Within ML-HSE06 on a learned potential's paths, Tl vacancy migration in Cr2 Te7 Tl2 (space group P-1) (ion charge: 1, path: the easiest) is found to have a diffusion barrier of 0.65 eV. Within ML-r2SCAN+rVV10, the (0001) surface of ZnSc2S4 (space group Imma) (from the bulk band edges) is found to have an ionization potential of 5.40 eV. Mn at the Al position (Mn_Al) in Al1 N1 (space group P63mc) was studied in ML-PBE0 (remark: further charges may be stable), where its ε(−/0) − Ev equals 2.40 eV. amorphous Zn75W15Si10 oxide was studied in ML-r2SCAN (remark: a learned potential made the glass), where its low-frequency dielectric constant equals 12.4. Within ML-r2SCAN, Au14 La7 Ni3 Pd1 Sn21 (space group Cm) is found to have an estimated E_gap of 0.00 eV. Within ML-r2SCAN, CuCrP2Se6 (space group C2) is found to have an εs of 15.2. Ir1 Ni1 Sc2 (space group P4/mmm) was studied in ML-r2SCAN, where its bare plasma frequency ωpl equals 5.33 eV. the Na0.5K0.5NbO3/Ag0.5K0.5NbO3 heterojunction grown on LaAl0.75Sc0.25O3(001) was studied in an ML model of a dielectric-dependent hybrid + SOC (remark: this method failed a lab check), where its conduction-band offset (second layer minus the first layer) equals -0.06 eV.